Task: estimate the ML-r2SCAN result for copper dissolved at low concentration in Cr (#194).
Answer: solution energy relative to the elemental solute 0.60 eV

Q: What does ML-r2SCAN on a learned potential's paths give for Pt_i diffusion in NiPtAl (#107) (path: the easiest)?
A: The migration barrier is 0.59 eV.

Q: What does ML-r2SCAN+rVV10 with HSE06 band edges give for the tetragonal LiOH (001)/hexagonal MoTe2 (0001) interface?
A: The hole barrier from LiOH into MoTe2 is -1.27 eV.

Task: estimate the ML-HSE06 result for Y6MgC3Se4 (#166).
Answer: formation energy from the elements -1.35 eV/atom